Surrogate-model predictions

When a pair made of an interstitial vanadium atom and a substitutional fluorine atom in C in Fd3̄m is calculated with estimated HSE06, the E_bind for neutral defects (> 0 is attractive) is 6.68 eV.
We ran estimated HSE06 on a titanium atom occupying a silicon site beside chlorine replacing a carbon atom in 4H-SiC (remark: shallow levels aren't counted) and found that its transition level above valence band (+3/+2) is 1.33 eV.
We ran ML-estimated DFT-HSE06 on interstitial Cr next to interstitial vanadium (V, which isn't a vacancy) in diamond cubic Si in Fd-3m (remark: shallow levels aren't counted) and found that its transition level below conduction band (+2/+1) is 0.86 eV.
We ran ML-estimated HSE06 on the Mn_B-Li_i pair in h-BN in P63/mmc and found that its binding energy for E_F pinned at the valence band's top is -0.82 eV.
We ran estimated HSE06 on the Lu_Ga substitutional defect and Mg at a site normally held by Ga on neighbouring sites in beta-Ga2O3 in C2/m (remark: shallow levels aren't counted) and found that its transition level for 0/-1 relative to the VBM is 0.85 eV.
When interstitial Ta diffusion in YF3 in Pnma (orthorhombic, charge +3) is calculated with estimated r2SCAN, the rate-limiting migration barrier is 1.96 eV.
We ran ML-estimated HSE06 on a single P atom replacing Si and K at an interstitial site side by side in α-quartz SiO2 and found that its binding energy for E_F pinned at mid-gap is -1.16 eV.
When the Se_O-Si_Hf pair in m-HfO2 is calculated with ML-estimated HSE06, the energy lowering upon pairing, Se_O(+6) + Si_Hf(0) → Se_O–Si_Hf(+6) is 2.85 eV.